# Estimates from a network trained on simulations (not calculations)

[ML-r2SCAN] Zn8AuGa2 in C2/m: unscreened plasma frequency = 7.08 eV
[ML-r2SCAN+rVV10] Ce3Na5Se8 in R-3m: unscreened plasma frequency = 0.36 eV
[ML-r2SCAN] Ag4CdDy in F-43m: unscreened plasma frequency = 4.43 eV
[ML-r2SCAN] B18Ba2Sc in P4/mmm: unscreened plasma frequency = 2.79 eV
[ML-r2SCAN] C8Re5W3 in P-6m2: unscreened plasma frequency = 3.65 eV
[ML-r2SCAN, from the Fermi surface] Al2Ga4Sn3 in P6/mmm: average unscreened plasma frequency = 8.91 eV
[ML-r2SCAN] LiV3B8 in P6/mmm: unscreened plasma frequency = 3.31 eV
[ML-r2SCAN] V12C2S10NO5 in P3: unscreened plasma frequency = 0.83 eV
[ML-r2SCAN] As2Co2NbZr in P4mm: unscreened plasma frequency = 2.50 eV
[ML-r2SCAN] Be3Ni4Si7 in Cmcm: unscreened plasma frequency = 4.12 eV
[ML-r2SCAN] Ta4Al3GaPd16 in Amm2: unscreened plasma frequency = 2.69 eV
[ML-r2SCAN] B4Ir10Mn2ScTiV2 in P3m1: unscreened plasma frequency = 2.40 eV
[ML-r2SCAN] CuFe4Mn in F-43m: unscreened plasma frequency = 4.56 eV
[ML-r2SCAN] Ti5CSb3 in P63/mcm: unscreened plasma frequency = 2.12 eV
[ML-r2SCAN] Co3Sr3Th14 in Cmmm: unscreened plasma frequency = 2.30 eV
[ML-r2SCAN] BRuSn in Fddd: unscreened plasma frequency = 3.43 eV